All results below come from a machine-learned surrogate that estimates what the named method would give; none is a calculation or measurement. Some random noise has been added.

With estimated r²SCAN+rVV10, the film-substrate work of separation (including relaxation, with the impurity remaining on the surface where it is more stable) for CuZn(110) deposited over 13.8 atoms of F per square nanometre on Mg-ended KMgF₃(001) (remark: this method failed a lab check: a work of adhesion's change between two substrates) is about 0.52 J/m2.
Modelling the TiN(001)/N-ended tungsten carbide-type TaN(101̄2) junction incorporating an amount of N equivalent to 0.60 ML (remark: this method has passed no lab check, and failed one on pairs that react) with estimated r²SCAN+rVV10, one finds that the relaxed separation work is 0.2 J/m2.
Estimated DFT (r2SCAN) predicts the relaxed work of separation (cost per unit area of detaching the film, with the impurity on the more favourable face) for Pt(001) on Pd₂Si(112̄1) with Si at a coverage of 0.29 ML where the two meet (remark: not checked against measurements) to be 2.59 J/m2.
Entry for HfN(001) covered first with 14.2 atoms/nm² of S and then with NiAl(110) (remark: not checked against measurements): estimated DFT (r2SCAN) relaxed work of separation (impurity left on the energetically preferred surface) = about 1.3 J/m2.
Note on an overlayer of Bi(0001) on MoO₂(1̄01) with an amount of Cl equivalent to 0.62 ML at the buried interface (remark: this method has passed no lab check, and failed one on pairs that react): relaxed film-substrate work of separation with estimated r²SCAN+rVV10 is 0.59 J/m2.
System: W(110)/Hf-ended SrHfO₃(101) with 6.0 atoms/nm² of Cl between film and substrate (remark: not checked against measurements); functional: estimated DFT (r2SCAN); film-substrate work of separation (including relaxation, with the impurity remaining on the surface where it is more stable): 0.1 J/m2.
In this work, the relaxed adhesion energy (work per area to split the interface, minimized over which surface keeps the impurity) for Pb(001) deposited over N at 8.6 atoms per nm² on RhSi(110) (remark: not checked against measurements) at the estimated DFT (r2SCAN) level is 0.8 J/m2.
Evaluating the interfacial work of separation for Sr(001) on BaO-ended BaZrO₃(001) with 2.8 H atoms per square nanometre between them (remark: not checked against measurements) with estimated DFT (r2SCAN) gives 0.7 J/m2.
Checked the estimated r²SCAN+rVV10 film-substrate work of separation (including relaxation, with the impurity remaining on the surface where it is more stable) for an interface holding an amount of B equivalent to 0.61 ML between TiN(001) and CaF₂(110) (remark: this method failed a lab check: a work of adhesion's change between two substrates) and got about 0.9 J/m2.
Estimated r²SCAN+rVV10 predicts the relaxed separation energy per unit area for an overlayer of Ni(111) on N-ended Ta₂N(112̄1) with F impurities at 1.1e15 cm⁻² at the buried interface (remark: this method has passed no lab check, and failed one on pairs that react) to be about 0.5 J/m2.
Using estimated r²SCAN+rVV10, we find that the impurity-modified work of separation for a layer of Zn(0001) on a substrate of AlF₃(011̄2) with 12.5 atoms/nm² of H sandwiched between them (remark: this method failed a lab check: a work of adhesion's change between two substrates) is 0.4 J/m2.
The entry for Co(0001) on Mo₂C(101) with 0.56 ML of H trapped beneath the film (remark: this method has passed no lab check, and failed one on pairs that react) records the estimated r²SCAN+rVV10 relaxed work of separation as 2.8 J/m2.
The estimated r²SCAN+rVV10 functional places the relaxed work of separation (impurity left on the energetically preferred surface) for the Pd(001)/W-ended W₂B(001) boundary decorated with 4.9 atoms of S per square nanometre (remark: this method has passed no lab check, and failed one on pairs that react) at 2.8 J/m2.
The estimated r²SCAN+rVV10 result for the relaxed film-substrate work of separation of a layer of Fe(110) on a substrate of PtCoO₂(112̄0) with N impurities at 7.8e14 cm⁻² sandwiched between them (remark: this method has passed no lab check, and failed one on pairs that react) is 2.3 J/m2.
The estimated r²SCAN+rVV10 data give the work of adhesion (energy per area to part the interface into relaxed surfaces, leaving the impurity where the energy is lower) for Au(001) bonded to TiN(001) with 0.90 ML of C in between (remark: this method has passed no lab check, and failed one on pairs that react) as 0.4 J/m2.
According to estimated r²SCAN+rVV10, the interfacial work of separation (both surfaces relaxed, impurity retained by the one that binds it more strongly) for a film of Co(0001) on MgWO₄(010) with N at an areal density of 7.3 nm^-2 at the interface (remark: this method failed a lab check: a work of adhesion's change between two substrates) equals about 0.53 J/m2.
Method: estimated DFT (r2SCAN); property: interfacial work of separation; structure: the interface between Ag(111) and PtCoO₂(011̄2) containing 5.8 atoms of F per square nanometre (remark: not checked against measurements); value: 1.1 J/m2.
